Machine-learning estimates

Within ML-r²SCAN+rVV10, amorphous Al0.48Si0.31Y0.21O0.539N0.744 (remark: a learned potential made the glass) is found to have a formation energy per atom (E_form) of -2.15 eV/atom.
Within ML-r²SCAN+rVV10, amorphous 69.1HfO2-18.6SiO2-9.3ZrO2-3.1Al2O3 (mol%) (remark: a learned potential made the glass) is found to have a formation energy per atom (E_form) of -3.55 eV/atom.
Within ML-r²SCAN+rVV10, amorphous Co46Hf22Al19Fe13 oxide (remark: a learned potential made the glass) is found to have a formation energy per atom (E_form) of -2.62 eV/atom.
Within ML-r²SCAN+rVV10, amorphous Sb58Te9S33 (remark: a learned potential made the glass) is found to have a formation energy per atom (E_form) of -0.05 eV/atom.
Within ML-r²SCAN+rVV10, amorphous 93SiO2-7PbO (mol%) (remark: a learned potential made the glass) is found to have a formation energy per atom (E_form) of -2.90 eV/atom.
Within ML-r²SCAN+rVV10, amorphous 58.9SnO2-35.8SiO2-5.3Ga2O3 (mol%) (remark: a learned potential made the glass) is found to have a formation energy per atom (E_form) of -2.13 eV/atom.
Within ML-r²SCAN+rVV10, amorphous Si80Ca10B10 oxide (remark: a learned potential made the glass) is found to have a formation energy per atom (E_form) of -2.96 eV/atom.
Within ML-r²SCAN+rVV10, amorphous 28.2In2O3-42.3HfO2-29.5SnO2 (mol%) (remark: a learned potential made the glass) is found to have a formation energy per atom (E_form) of -2.45 eV/atom.
Within ML-r²SCAN+rVV10, amorphous Pd85N15 (1.914 g/cc) (remark: a learned potential made the glass) is found to have a formation energy per atom (E_form) of 0.08 eV/atom.
amorphous Si0.54Y0.36Al0.1O1.098N0.448 was studied in ML-r²SCAN+rVV10 (remark: a learned potential made the glass), where its formation energy per atom (E_form) equals -2.75 eV/atom.
amorphous 94.7HfO2-5.3In2O3 (mol%) was studied in ML-r²SCAN+rVV10 (remark: a learned potential made the glass), where its formation energy per atom (E_form) equals -3.56 eV/atom.
Within ML-r²SCAN+rVV10, amorphous Sb30Ta18Se52 (remark: a learned potential made the glass) is found to have a formation energy per atom (E_form) of -0.41 eV/atom.
Fe61P24Zr11Co4 glass was studied in ML-r2SCAN meta-GGA (remark: a learned potential made the glass), where its formation energy per atom (E_form) equals -0.30 eV/atom.
amorphous La44Hf40Si9Zr7 oxide was studied in ML-r²SCAN+rVV10 (remark: a learned potential made the glass), where its formation energy per atom (E_form) equals -3.70 eV/atom.
Within ML-r²SCAN+rVV10, amorphous In74Ga15Pt11 oxide (remark: a learned potential made the glass) is found to have a formation energy per atom (E_form) of -1.82 eV/atom.
amorphous Al54Hf36Si10 oxide was studied in ML-r²SCAN+rVV10 (remark: a learned potential made the glass), where its formation energy per atom (E_form) equals -3.38 eV/atom.
Within ML-r2SCAN meta-GGA, Ti78Al22 glass (remark: a learned potential made the glass) is found to have a formation energy per atom (E_form) of -0.09 eV/atom.
Within ML-r2SCAN meta-GGA, amorphous Ni29Si34P19B18 (remark: a learned potential made the glass) is found to have a formation energy per atom (E_form) of -0.01 eV/atom.
Within ML-r²SCAN+rVV10, amorphous Ge46Sb3Te37Se14 (remark: a learned potential made the glass) is found to have a formation energy per atom (E_form) of 0.02 eV/atom.
Within ML-r²SCAN+rVV10, amorphous Sr48Sn20In18Al14 oxide (remark: a learned potential made the glass) is found to have a formation energy per atom (E_form) of -2.59 eV/atom.
Within ML-r²SCAN+rVV10, amorphous Sb14Ge12Bi74 (remark: a learned potential made the glass) is found to have a formation energy per atom (E_form) of 0.08 eV/atom.
amorphous Zr55Si22Al19Hf4 oxynitride with 36% N was studied in ML-r²SCAN+rVV10 (remark: a learned potential made the glass), where its formation energy per atom (E_form) equals -2.68 eV/atom.
amorphous 63.9Ta2O5-36.1ZrO2 (mol%) was studied in ML-r²SCAN+rVV10 (remark: a learned potential made the glass), where its formation energy per atom (E_form) equals -3.15 eV/atom.
Within ML-r²SCAN+rVV10, amorphous 31Al2O3-27.8La2O3-41.3SiO2 (mol%) (remark: a learned potential made the glass) is found to have a formation energy per atom (E_form) of -3.39 eV/atom.